{"formula": "tin aluminum chromium oxide SnAlCrO6", "sg": "P42nm, #102", "case": "at 300 kelvin", "xc": "ML-r²SCAN", "lattice heat conductivity [W/m-K]": 10.1}